Machine-learning estimates, not calculations

{"formula": "PdSi(011) (MnP structure)/CuZn(110) interface", "xc": "surrogate r2SCAN+rVV10", "remark": "this method has passed no lab check, and failed one on pairs that react", "work of separation W_sep [J m⁻²]": 2.32}
{"formula": "P6/mmm SrPd5(10-10) on F-43m ZnS(110)", "xc": "surrogate r2SCAN+rVV10", "remark": "this method failed a lab check: work of separation", "work of separation W_sep [J m⁻²]": 1.67}
{"formula": "MnPd(001) [P4/mmm]/YCu5(10-10) [P6/mmm] stack", "xc": "surrogate r2SCAN+rVV10", "work of separation W_sep [J m⁻²]": 3.23}
{"formula": "IrO2(100) [P42/mnm]/W(111) [Im-3m] stack", "xc": "surrogate r2SCAN+rVV10", "work of separation W_sep [J m⁻²]": 4.38}
{"formula": "CaMoO4(001) (scheelite structure)/Co(0001) interface", "xc": "surrogate r2SCAN+rVV10", "remark": "this method failed a lab check: a work of adhesion's change between two substrates", "work of separation W_sep [J m⁻²]": 1.09}
{"formula": "KNdTe2(0001) [R-3m]/CdTe(111)A [F-43m] stack", "xc": "surrogate r2SCAN+rVV10", "work of separation W_sep [J m⁻²]": 0.4}
{"formula": "C(0001) [P63/mmc]/Cu2ZnGeSe4(101) [I-42m] stack", "xc": "surrogate r2SCAN+rVV10", "remark": "this method failed a lab check: work of separation", "work of separation W_sep [J m⁻²]": 0.23}
{"formula": "K(100) [Im-3m]/Y2C3(100) [I-43d] stack", "xc": "surrogate r2SCAN+rVV10", "work of separation W_sep [J m⁻²]": 0.83}
{"formula": "HfB2(0001) [P6/mmm]/SnSe(100) [Pnma] stack", "xc": "surrogate r2SCAN+rVV10", "remark": "this method failed a lab check: work of separation", "work of separation W_sep [J m⁻²]": 2.45}
{"formula": "ScPd3(110) [Pm-3m]/Pb(100) [Fm-3m] stack", "xc": "surrogate r2SCAN+rVV10", "work of separation W_sep [J m⁻²]": 2.47}
{"formula": "Na(110) [Im-3m]/Mo3Ge(100) [Pm-3n] stack", "xc": "surrogate r2SCAN+rVV10", "work of separation W_sep [J m⁻²]": 1.61}
{"formula": "GaSb(100) [F-43m]/NaRhO2(10-14) [R-3m] stack", "xc": "surrogate r2SCAN+rVV10", "work of separation W_sep [J m⁻²]": 1.34}
{"formula": "AlP(110) [F-43m]/NaYS2(10-11) [R-3m] stack", "xc": "surrogate r2SCAN+rVV10", "work of separation W_sep [J m⁻²]": 0.78}
{"formula": "Ru2Si(100) [Pnma]/Sr(10-10) [P63/mmc] stack", "xc": "surrogate r2SCAN+rVV10", "work of separation W_sep [J m⁻²]": 2.74}
{"formula": "Pb(111) on TaN(10−11) (ε-TaN structure)", "xc": "surrogate r2SCAN+rVV10", "remark": "this method has passed no lab check, and failed one on pairs that react", "work of separation W_sep [J m⁻²]": 1.48}
{"formula": "NiSi(001) [Pnma]/K2PtCl4(201) [P4/mmm] stack", "xc": "surrogate r2SCAN+rVV10", "remark": "this method failed a lab check: work of separation", "work of separation W_sep [J m⁻²]": 0.51}
{"formula": "P4/nmm WO3(001) on R-3 CaMgC2O6(10-14)", "xc": "surrogate r2SCAN+rVV10", "work of separation W_sep [J m⁻²]": 0.32}
{"formula": "BiOI(001) [P4/nmm]/GeO2(100) [P42/mnm] stack", "xc": "surrogate r2SCAN+rVV10", "work of separation W_sep [J m⁻²]": 0.17}
{"formula": "I4/mmm Sr4As2O(001) on P63mc AlN(10-10)", "xc": "surrogate r2SCAN+rVV10", "work of separation W_sep [J m⁻²]": 1.92}
{"formula": "Ti3O(10-10) [P-31c]/Ta2N(10-10) [P-31m] stack", "xc": "surrogate r2SCAN+rVV10", "work of separation W_sep [J m⁻²]": 5.69}
{"formula": "LiZn(110) [Fd-3m]/LaNi2(110) [Fd-3m] stack", "xc": "surrogate r2SCAN+rVV10", "work of separation W_sep [J m⁻²]": 2.31}
{"formula": "Fm-3m Ag(111) on Pnnm OsSb2(010)", "xc": "surrogate r2SCAN+rVV10", "remark": "this method failed a lab check: work of separation", "work of separation W_sep [J m⁻²]": 1.35}
{"formula": "P63/mcm Zr5Al3C(10-10) on P-3m1 PtSe2(0001)", "xc": "surrogate r2SCAN+rVV10", "work of separation W_sep [J m⁻²]": 1.54}
{"formula": "P6/mmm YSi2(10-10) on Pnma BaH2(100)", "xc": "surrogate r2SCAN+rVV10", "remark": "this method failed a lab check: work of separation", "work of separation W_sep [J m⁻²]": 0.95}
{"formula": "MgB2(10-11) [P6/mmm]/RuSi(100) [P213] stack", "xc": "surrogate r2SCAN+rVV10", "remark": "this method failed a lab check: work of separation", "work of separation W_sep [J m⁻²]": 2.98}
{"formula": "Pd3S(001) [Cmcm]/TiAlN2(001) [P4/mmm] [rock salt (100)] stack", "xc": "surrogate r2SCAN+rVV10", "work of separation W_sep [J m⁻²]": 2.24}
{"formula": "TiAl3(001) [I4/mmm]/Sc2C(0001) [P-3m1] stack", "xc": "surrogate r2SCAN+rVV10", "work of separation W_sep [J m⁻²]": 3.1}
{"formula": "ZnGeP2(110) [I-42d]/NaF(100) [Fm-3m] stack", "xc": "surrogate r2SCAN+rVV10", "work of separation W_sep [J m⁻²]": 0.23}
{"formula": "I4/mcm TiSb2(112) on Fm-3m Rh2P(110)", "xc": "surrogate r2SCAN+rVV10", "work of separation W_sep [J m⁻²]": 2.57}
{"formula": "Zn(0001) [P63/mmc]/Rb2PtC2(10-10) [P-3m1] stack", "xc": "surrogate r2SCAN+rVV10", "remark": "this method failed a lab check: work of separation", "work of separation W_sep [J m⁻²]": 0.38}
{"formula": "MoO3(100) (molybdite structure)/CuPd(110) interface", "xc": "surrogate r2SCAN+rVV10", "remark": "this method failed a lab check: a work of adhesion's change between two substrates", "work of separation W_sep [J m⁻²]": 0.9}
{"formula": "Re(0001) on Sb2O3(100) (valentinite structure)", "xc": "surrogate r2SCAN+rVV10", "remark": "this method failed a lab check: a work of adhesion's change between two substrates", "work of separation W_sep [J m⁻²]": 0.7}